# A fitted model's guesses for materials that may not exist (not first-principles results)

formula & space group & functional & mean sound speed [km/s] \\
\hline
CsLiCuBi & P$\bar{3}$m1, No. 164 & ML-r²SCAN+rVV10 & 1.56 \\
ZrOCl$_2$ & Pbam, No. 55 & ML-r²SCAN+U & 2.60 \\
LiGdS2 & R-3m & ML-r2SCAN & 2.77 \\
La$_2$Pt$_4$CuSb$_3$ & P$\bar{4}$m2, No. 115 & ML-r2SCAN & 1.76 \\
CaFeCo$_2$GeB & P4mm, No. 99 & ML-r2SCAN & 3.75 \\
CaCuHf$_2$O$_6$ & P2$_1$/c, No. 14 & ML-r2SCAN & 3.37 \\
BaGaF$_5$ & Cc, No. 9 & ML-r²SCAN+U & 2.49 \\
Ti$_2$Cu$_4$SnAl & P4/mmm, No. 123 & ML-r2SCAN & 3.08 \\